Estimates, from a fitted model

ML-estimated refractive index:
Pb$_{2}$CF$_{2}$O$_{3}$ 1.96
Sr$_{3}$Ta$_{2}$Pt$_{3}$F$_{28}$ 1.52
Nb$_{2}$H$_{8}$TeBr$_{6}$ 2.18
Ag6Ba2Te4SO16 2.01
Ba$_{3}$ZnPtO$_{6}$ [C2/c, #15] 2.12
CuClF 1.86
CaPd$_{2}$P$_{2}$O$_{8}$ 1.84
As2Cu7O22V4 2.06
Mg$_{0.029}$Hf$_{0.0232}$Ti$_{0.0058}$Al$_{0.942}$N [P6$_{3}$mc, #186] 2.16
SrCaAlF$_{7}$ [P2/c, #13] 1.42
Sr$_{3}$Ga$_{2}$Ge$_{3}$O$_{12}$ 1.80
BeIF 1.74
Pb0.33Cd0.541Sr0.129F1.88Br0.12 1.69
LaY0.4Sc0.6O3 2.09
KAlCo$_{3}$H$_{8}$N$_{7}$ 1.93
K$_{3}$VF$_{6}$ 1.40